Neural-network predictions for possibly hypothetical materials (not simulated directly):

Within ML-r²SCAN+rVV10, a two-layer BiAsS4 slab (remark: this method failed a lab check) is found to have an interlayer separation energy of 0.248 J m-2.
Within ML-r²SCAN+rVV10, a two-layer GaSnTe slab (remark: this method failed a lab check) is found to have an interlayer separation energy of 0.243 J m-2.
a two-layer NbCdTe2 slab was studied in ML-r²SCAN+rVV10 (remark: this method failed a lab check), where its interlayer separation energy equals 0.384 J m-2.
Within ML-r²SCAN+rVV10, a two-layer SnO2 slab (remark: this method failed a lab check) is found to have an interlayer separation energy of 0.380 J m-2.
Within ML-r²SCAN+rVV10, a two-layer GeAs2 slab (remark: this method failed a lab check) is found to have an interlayer separation energy of 0.319 J m-2.
Within ML-r²SCAN+rVV10, a two-layer CdPb2O2Cl2 slab (remark: this method failed a lab check) is found to have an interlayer separation energy of 0.358 J m-2.
Within ML-r²SCAN+rVV10, bilayer Al2Te3 (remark: this method failed a lab check) is found to have an interlayer separation energy of 0.221 J m-2.
a two-layer GeO slab was studied in ML-r²SCAN+rVV10 (remark: this method failed a lab check), where its interlayer separation energy equals 0.439 J m-2.
Within ML-r²SCAN+rVV10, bilayer bismuth (remark: this method failed a lab check) is found to have an interlayer separation energy of 0.374 J m-2.
Within ML-r²SCAN+rVV10, bilayer GaAgCl4 (remark: this method failed a lab check) is found to have an interlayer separation energy of 0.192 J m-2.
bilayer SrI2 was studied in ML-r²SCAN+rVV10 (remark: this method failed a lab check), where its interlayer separation energy equals 0.180 J m-2.
Within ML-r²SCAN+rVV10, a two-layer MnBr2 slab (remark: this method failed a lab check) is found to have an interlayer separation energy of 0.195 J m-2.